For comparison, NdGa3S6 has an ML-estimated E_g of 3.25 eV.